Surrogate-model predictions for possibly hypothetical materials (not first-principles results):

ML-r²SCAN run on Mg3AlAs3 in Pnma finished: constant-volume specific heat capacity at 298 K = 0.50 J/g·K
ML-r²SCAN run on Ca5Ga in Cmmm finished: Poisson's ratio (μ) = 0.22
ML-r²SCAN run on SPb7 in R-3m finished: bulk modulus B = 33 GPa
ML-HSE06 run on Bi4Ge5CO18 in Pm finished: volume per atom = 14 A^3/atom
ML-r²SCAN run on Sc4Al2PtMg in R-3m finished: reflectance at 550 nm = 54 %
ML-HSE06 run on K2CuF6 in I-4m2 finished: spontaneous magnetization = 0.04 T
ML-r2SCAN+rVV10 run on BiBSe2 in P3m1 finished: position of the reflectivity dip = 614 nm
ML-r²SCAN run on NiPd5Al2 in P4/mmm finished: resistivity–mean free path product (ρλ) = 16 ×10⁻¹⁶ Ω m²